{"formula": "monoclinic O₈Si₃Sr₂(311̄) surface", "sg": "C2/m", "case": "from the bulk band edges", "xc": "ML-DFT-r2SCAN", "ionization potential (IP) [eV]": 6.28}
{"formula": "tetragonal AgGaV", "sg": "P4/nmm", "case": "neutral vanadium-site vacancy, μ_V at the V-rich limit", "xc": "ML-DFT-r2SCAN", "formation energy E_f [eV]": 1.65}
{"formula": "monoclinic BiCoLa₄", "sg": "C2/m", "xc": "ML-DFT-r2SCAN", "r2SCAN plasma frequency [eV]": 2.33}
{"formula": "Mg3B2Si3O12", "sg": "Ia-3d", "case": "at 300 K", "xc": "ML-DFT-r2SCAN", "κL (isotopically pure) [W m-1 K-1]": 2.99}
{"formula": "orthorhombic Bi₂O₂S(011)/cubic ZrO₂(111) heterostructure", "xc": "ML-r2SCAN+rVV10 with HSE06 band edges", "valence-band edge of Bi₂O₂S above that of ZrO₂ [eV]": 2.29}
{"formula": "amorphous Si₀.₇₂La₀.₂₂Ta₀.₀₆O₁.₉₂", "xc": "ML-DFT-HSE06", "remark": "a learned potential made the glass", "predicted Eg including tail states [eV]": 5.66}
{"formula": "triclinic CaMgO₇P₂", "sg": "P1̄", "case": "substitutional Li impurity at the Ca site", "xc": "ML-r2SCAN with HSE06 band edges", "remark": "further charges may be stable", "(0/-1) charge transition level above the VBM [eV]": 1.82}
{"formula": "rhombohedral BaCe₂Ir₅(0001) surface", "sg": "R3̄m", "xc": "ML-DFT-r2SCAN", "specific surface energy [J/m^2]": 0.48}
{"formula": "trigonal NiTe₄Ti(112̄0) surface", "sg": "P3̄m1", "xc": "ML-DFT-r2SCAN", "electron work function [eV]": 4.94}
{"formula": "tetragonal Be₂Li₃MgP₃", "sg": "I4mm", "xc": "ML-DFT-HSE06", "predicted electronic band gap [eV]": 1.62}
{"formula": "Re3B on GaN(10-10)", "xc": "ML-r2SCAN with HSE06 band edges", "remark": "this method failed a lab check", "Schottky barrier Φn [eV]": 0.86}
{"formula": "orthorhombic GeO₈Zr₃(401) surface", "sg": "C222", "xc": "ML-DFT-r2SCAN", "ionization potential (IP) [eV]": 7.06}
{"formula": "monoclinic O₁₀Si₂Te₂Zr", "sg": "P2", "xc": "ML-DFT-r2SCAN", "effective hole mass [mₑ]": 2.74}
{"formula": "amorphous Fe₀.₇₆B₀.₁₁Te₀.₁₃", "xc": "ML-DFT-r2SCAN", "remark": "a learned potential made the glass", "energy of formation [eV/atom]": 0.10}
{"formula": "hexagonal AgFNO₄Rb₃", "sg": "P6̄", "case": "antisite Rb on the F sublattice", "xc": "ML-r2SCAN with HSE06 band edges", "remark": "further charges may be stable", "(0/-1) charge transition level above the VBM [eV]": 2.07}
{"formula": "trigonal As₂BaZn₂", "sg": "P3̄m1", "case": "neutral Zn-site vacancy, μ_Zn at the Zn-rich limit", "xc": "ML-DFT-r2SCAN", "formation energy E_f [eV]": 1.42}